Estimates, from a fitted model

Each compound, then its ML-estimated bandgap [eV]
In0.2Ga1.8O3 = 4.64
Y0.2Nd1.8HfS5 = 1.57
Cu2Ag2GeS4 = 1.73
KNb(PS4)2 [C2/m] = 2.11
Ba3Ta2S9 = 1.97
Ba0.95Li0.05Te = 3.10
Yb2GeTeO4 = 2.14
Ca3Sb2Te6 = 0.82